formula & theory & electron barrier [eV] \\
\hline
Pd(001) on Mg2SiO4(100) (olivine structure) & ML-r²SCAN+rVV10 with HSE06 band edges & 4.0 \\
MgGa2O4 (001) (spinel structure)/Zn (0001) interface & ML-r²SCAN+rVV10 with HSE06 band edges & 1.4 \\
BaWO4 (001) (scheelite structure)/Cu3Au (111) interface & ML-r²SCAN+rVV10 with HSE06 band edges & 2.3 \\
BaO-terminated BaTiO3 (001) (cubic perovskite structure)/Pd (001) interface & ML-r²SCAN+rVV10 with HSE06 band edges & 1.8 \\
Sc2Si2O7 (111) (thortveitite structure)/TiAl (101) interface & ML-r²SCAN+rVV10 with HSE06 band edges & 1.7 \\
LiGaO2 (100) (β-NaFeO2 structure)/Cu (001) interface & ML-r²SCAN+rVV10 with HSE06 band edges & 1.8 \\
BaF2 (111) (fluorite structure)/Ni (001) interface & ML-r²SCAN+rVV10 with HSE06 band edges & 3.2 \\
Na2O (111) (antifluorite structure)/Au (001) interface & ML-r²SCAN+rVV10 with HSE06 band edges & 2.6 \\
CaF2 (110) (fluorite structure)/TiAl (101) interface & ML-r²SCAN+rVV10 with HSE06 band edges & 3.0 \\
LiTaO3 (11−20) (lithium niobate structure)/Ru (0001) interface & ML-r²SCAN+rVV10 with HSE06 band edges & 1.7 \\
CuZn(110) on Sr2TiO4(001) (K2NiF4 structure) & ML-r²SCAN+rVV10 with HSE06 band edges & 0.9 \\
YTaO4 (−111) (M′-fergusonite structure)/Rh (001) interface & ML-r²SCAN+rVV10 with HSE06 band edges & 2.3 \\
ScN (001) (rock salt structure)/W (110) interface & ML-r²SCAN+rVV10 with HSE06 band edges & -0.3 \\
LiGaO2 (010) (β-NaFeO2 structure)/Cr (110) interface & ML-r²SCAN+rVV10 with HSE06 band edges & 1.0 \\
SnO2 (110) (rutile structure)/Sr (111) interface & ML-r²SCAN+rVV10 with HSE06 band edges & -0.7 \\
Si-terminated La2SiO5 (010) (X1 oxyorthosilicate structure)/RuAl (110) interface & ML-r²SCAN+rVV10 with HSE06 band edges & 2.2 \\
TiO2 (110) (brookite structure)/Sb (0001) interface & ML-r²SCAN+rVV10 with HSE06 band edges & 0.6 \\
Y2Si2O7 (110) (thortveitite structure)/Tl (0001) interface & ML-r²SCAN+rVV10 with HSE06 band edges & 2.3 \\
Pt3Sn(111) on MoO3(100) (molybdite structure) & ML-r²SCAN+rVV10 with HSE06 band edges & 0.4 \\
SiO2 (100) (rutile structure)/Pb (111) interface & ML-r²SCAN+rVV10 with HSE06 band edges & 1.7 \\
Tl(0001) on Li2O(110) (antifluorite structure) & ML-r²SCAN+rVV10 with HSE06 band edges & 3.5 \\
LiTaO3 (11−20) (lithium niobate structure)/Tl (0001) interface & ML-r²SCAN+rVV10 with HSE06 band edges & 0.9 \\
C (001) (diamond structure)/Rh (111) interface & ML-r²SCAN+rVV10 with HSE06 band edges & 4.5 \\
CaF2 (111) (fluorite structure)/Zr (0001) interface & ML-r²SCAN+rVV10 with HSE06 band edges & 2.5 \\